ML-r²SCAN gives Zn5Re2N8 (No. 81) (at 300 K) a lattice thermal diffusivity (D_lat) of 8.3 mm²/s. ML-r²SCAN predicts that Ni5GaP3 (No. 8) has a plasmonic FOM (−Re ε/Im ε) at 633 nm of 0.10. ML-r²SCAN+U shifted to the HSE06 gap gives GaAlInF6 (C2) a threshold energy for direct absorption of 1 per micrometer of 4.55 eV. ML-r²SCAN gives Li10Ga8Fe2Ni (No. 166) a crystal binding energy relative to isolated atoms of 2.70 eV/atom.